Estimates for ideal, clean interfaces

{"formula": "P63/mmc Mg(10-10) on C2/m ZnV2O6(10-1)", "xc": "estimated r2SCAN+rVV10", "remark": "this method failed a lab check: work of separation", "work of separation per unit area [J/m2]": 2.28}
{"formula": "tetragonal YSi₂(001)/CaCN₂(112̄0)", "xc": "estimated r2SCAN+rVV10", "remark": "this method failed a lab check: work of separation", "work of separation per unit area [J/m2]": 0.63}
{"formula": "SrRuO₃(010)/Bi₂GeO₅(100)", "xc": "estimated r2SCAN+rVV10", "remark": "this method failed a lab check: work of separation", "work of separation per unit area [J/m2]": 1.87}
{"formula": "Im-3m Fe(111) on P63/mmc Be(0001)", "xc": "estimated r2SCAN+rVV10", "work of separation per unit area [J/m2]": 4.1}